Values estimated by a neural network for real and hypothetical materials.

formula & method & remark & EWF [eV] \\
\hline
Bi$_{3}$Ir/amorphous Al$_{2}$O$_{3}$ gate stack, with 4.5 interfacial O atoms per nm² & ML-r2SCAN & a learned potential made the glass; this method failed a lab check & 4.9 \\